ML-DFT-r2SCAN predicts that an ErAs/6H-SiC(000$\bar{1}$) stack has an interface energy of 2.4 J/m². ML-DFT-r2SCAN gives a ScNi$_{2}$Ga/InP(110) stack an interface energy of -0.2 J/m². ML-DFT-r2SCAN predicts that AuCu3 on GaP(001) has an interface energy of 1.0 J/m². ML-DFT-r2SCAN predicts that Cu3Se2 on β-Ga2O3(-201) has an interface energy of 1.2 J/m². ML-DFT-r2SCAN predicts that a ZrNi/In$_{2}$AsP(110) stack has an interface energy of -0.4 J/m². ML-DFT-r2SCAN gives VIr3 on H-terminated diamond(001) an interface energy of 3.0 J/m². ML-DFT-r2SCAN gives a NbS/CdZnTe$_{2}$(001) stack an interface energy of 0.1 J/m². ML-DFT-r2SCAN predicts that a Pd$_{2}$B/InAlP$_{2}$(001) stack has an interface energy of 0.5 J/m². ML-DFT-r2SCAN gives a Mo$_{3}$Ga/3C-SiC(001) stack an interface energy of 2.4 J/m². ML-DFT-r2SCAN gives Nb4N5 on diamond(110) an interface energy of 4.4 J/m². ML-DFT-r2SCAN gives LaIr5 on ZnO(0001) an interface energy of -1.9 J/m². ML-DFT-r2SCAN predicts that an AuSb$_{2}$/In$_{2}$AsP(001) stack has an interface energy of 0.6 J/m².